Q: What does an ML model of a dielectric-dependent hybrid+SOC give for the sodium tantalate/potassium tantalate interface on SrSnO$_3$(001) (remark: this method failed a lab check)?
A: The hole barrier from the first layer into the second is -0.01 eV.

Q: What does ML-r²SCAN give for Sc$_4$C$_3$As$_2$ (Cm)?
A: The energy of formation is -0.89 eV per atom.

Q: What does ML-r²SCAN give for TiP$_4$O$_{12}$ (Pbcn)?
A: The electronic permittivity by r2SCAN is 2.88.

Q: What does ML-r²SCAN give for Cd3Se4 (P-421m)?
A: The mean linear thermal expansion at 300 K is 5.9 ppm/K.